Machine-learning estimates, not calculations

- fluorite calcium fluoride, complex of a scandium atom occupying a calcium lattice site and a carbon interstitial defect: ML-predicted DFT-HSE06 association energy for (Sc_Ca–C_i) (q = +2) formed from Sc_Ca (q = +1) + C_i (q = +1) (positive = bound) -0.17 eV
- aluminum nitride (AlN), complex of a titanium atom occupying an aluminum lattice site and a vanadium interstitial defect: ML-DFT-HSE06 (remark: shallow levels aren't counted) (+4/+3) charge transition level above the VBM 0.94 eV
- ordered Hf0.5Zr0.5O2 in Pc, complex of a chromium interstitial defect and an iron interstitial defect, ordered mixed crystal: surrogate DFT-HSE06 association energy for Fermi level at the host's own trapped hole's level (positive = bound) -2.61 eV
- germanium (Ge), complex of a fluorine interstitial defect and a vanadium interstitial defect: ML-estimated DFT-HSE06 (remark: shallow levels aren't counted) (+1/0) charge transition level above the VBM 0.45 eV
- hafnon (hafnium silicate), complex of a cobalt interstitial defect and a sodium interstitial defect: ML-DFT-HSE06 (remark: shallow levels aren't counted) (+2/+1) charge transition level above the VBM 5.12 eV
- bixbyite In2O3 in Ia-3, Ga on O's site next to Zr on In's site: ML-estimated DFT-HSE06 (remark: shallow levels aren't counted) (+1/0) charge transition level above the VBM 1.8 eV
- magnesium oxide (MgO), complex of an iodine atom occupying an oxygen lattice site and a lanthanum atom occupying a magnesium lattice site: surrogate DFT-HSE06 (remark: shallow levels aren't counted) (+2/0) charge transition level above the VBM 5.67 eV
- zinc-blende Si0.5Ge0.5, complex of a nitrogen atom occupying a germanium lattice site and a lithium interstitial defect, ordered mixed crystal: surrogate DFT-HSE06 (remark: shallow levels aren't counted) (+1/0) charge transition level above the VBM 0.06 eV
- rutile tin dioxide in P4_2/mnm, complex of a hafnium atom occupying a tin lattice site and a selenium atom occupying an oxygen lattice site: ML-predicted DFT-HSE06 association energy for (Hf_Sn–Se_O) (q = +5) formed from Hf_Sn (q = +1) + Se_O (q = +4) (positive = bound) 0.58 eV
- beta-silicon nitride, complex of a germanium atom occupying a silicon lattice site and an iron interstitial defect: ML-predicted DFT-HSE06 (remark: shallow levels aren't counted) (0/-1) charge transition level above the VBM 4.27 eV
- indium phosphide (InP), potassium interstitial migration, q=+1: estimated DFT-r2SCAN migration barrier 1.16 eV
- 4H-silicon carbide, complex of an arsenic atom occupying a silicon lattice site and a beryllium interstitial defect: ML-predicted DFT-HSE06 association energy for (As_Si–Be_i) (q = +1) formed from As_Si (q = +1) + Be_i (q = 0) (positive = bound) 0.23 eV